Output of a DFT surrogate for real and hypothetical materials (not simulated directly):

We ran ML-r²SCAN with HSE06 band edges on the ZnO(000-1)/Ti3Pd5 interface (remark: this method failed a lab check) and found that its n-type Schottky barrier height is 0.22 eV. When the ZnTe(110)/V2AlC interface is calculated with ML-r²SCAN with HSE06 band edges (remark: this method failed a lab check), the n-type Schottky barrier height is 0.93 eV. When the H-terminated diamond(111)/AuCu3 interface is calculated with ML-r²SCAN with HSE06 band edges (remark: this method failed a lab check), the n-type Schottky barrier height is 4.79 eV. We ran ML-r²SCAN with HSE06 band edges on ScH2 on F-terminated diamond(111) (remark: this method failed a lab check) and found that its n-type Schottky barrier height is 0.49 eV.